| compound | symmetry | case | method | result |
|---|---|---|---|---|
| CaPdZn2Al | Imm2 | - | ML-DFT (r2SCAN) | largest principal value of ωp 6.7 eV |
| KMgBr3 | P63/mmc | at 300 K | ML-r2SCAN+rVV10 | phononic part of the thermal conductivity 0.8 W/m·K |
| Pb2SiS4 | Pnma | - | ML-r2SCAN+rVV10 | specific isochoric heat capacity cv at T = 298 K 0.27 J g⁻¹ K⁻¹ |
| La4GeSb | P21/m | - | ML-DFT (r2SCAN) | bulk modulus 44 GPa |
| Ba2TlNi2As2F3 | P4 | at 300 K | ML-DFT (r2SCAN) | ω at 90% κph accumulation 188 1/cm |
| caesium calcium bromide | P63/mmc | - | ML-r2SCAN+rVV10 | bulk modulus 17 GPa |
| YAg3OCl4 | P4/nmm | - | ML-DFT (r2SCAN) | vib. free energy (100 K) 20 meV atom⁻¹ |
| BaCdH9 | P63/mmc | - | ML-r2SCAN + spin-orbit coupling | spin-splitting energy ΔE (CB) 0 meV |
| Sc3Pd2Ru4 | P21/c | - | ML-DFT (r2SCAN) | θD (from mean phonon frequency) 318 K |
| Ba4TiGeRe4Te2O28 | P312 | - | ML-r2SCAN+U+rVV10 | magnetic energy difference ΔE = E_other − EFM (lowest-energy other order) -1 meV per magnetic atom |
| Cu2CdCTe4 | I-42m | at 300 K | ML-r2SCAN+rVV10 | four-phonon percentage of the total scattering rate of heat-carrying phonons 16 |
| AgGeAuO4 | Imma | - | ML-DFT (r2SCAN) | bulk modulus 104 GPa |